amorphous ZrO2/crystalline AlHf interface
functional: ML-r2SCAN meta-GGA
remark: a learned potential made the glass; this method failed a lab check
gate electrode EWF: 3.65 eV

amorphous HfSiO4/crystalline Zr3AlN4 interface
functional: ML-r2SCAN meta-GGA
remark: a learned potential made the glass; this method failed a lab check
gate electrode EWF: 4.26 eV

amorphous HfSiO4/largely disordered Sr3Al interface, with 4.5 interfacial O atoms per nm²
functional: ML-r2SCAN meta-GGA
remark: a learned potential made the glass; this method failed a lab check
gate electrode EWF: 3.64 eV

amorphous HfO2/crystalline V3AlN4 interface
functional: ML-r2SCAN meta-GGA
remark: a learned potential made the glass; this method failed a lab check
gate electrode EWF: 3.83 eV

crystalline Cr3W on amorphous Al2O3
functional: ML-r2SCAN meta-GGA
remark: a learned potential made the glass; this method failed a lab check
gate electrode EWF: 4.22 eV

amorphous HfO2/TcAg3 interface
functional: ML-r2SCAN meta-GGA
remark: a learned potential made the glass; this method failed a lab check
gate electrode EWF: 4.07 eV

amorphous HfO2/crystalline MoZr interface
functional: ML-r2SCAN meta-GGA
remark: a learned potential made the glass; this method failed a lab check
gate electrode EWF: 3.64 eV

amorphous ZrO2/Be3Nb interface
functional: ML-r2SCAN meta-GGA
remark: a learned potential made the glass; this method failed a lab check
gate electrode EWF: 3.81 eV

amorphous SiO2/crystalline TiYC2 interface
functional: ML-r2SCAN meta-GGA
remark: a learned potential made the glass; this method failed a lab check
gate electrode EWF: 3.44 eV

amorphous ZrO2/Ti3Co interface, with 4.5 interfacial O atoms per nm²
functional: ML-r2SCAN meta-GGA
remark: a learned potential made the glass; this method failed a lab check
gate electrode EWF: 3.65 eV

LuRu on amorphous ZrO2
functional: ML-r2SCAN meta-GGA
remark: a learned potential made the glass; this method failed a lab check
gate electrode EWF: 3.65 eV

amorphous HfSiO4/CoLa interface
functional: ML-r2SCAN meta-GGA
remark: a learned potential made the glass; this method failed a lab check
gate electrode EWF: 3.65 eV

amorphous HfSiO4/Be3Ti interface
functional: ML-r2SCAN meta-GGA
remark: a learned potential made the glass; this method failed a lab check
gate electrode EWF: 3.94 eV

amorphous Al2O3/V3Hf interface
functional: ML-r2SCAN meta-GGA
remark: a learned potential made the glass; this method failed a lab check
gate electrode EWF: 3.65 eV

amorphous HfO2/Co3Mo interface
functional: ML-r2SCAN meta-GGA
remark: a learned potential made the glass; this method failed a lab check
gate electrode EWF: 4.20 eV

crystalline Zr3MoN4 on amorphous HfSiO4 with 7 O/nm² between them
functional: ML-r2SCAN meta-GGA
remark: a learned potential made the glass; this method failed a lab check
gate electrode EWF: 4.96 eV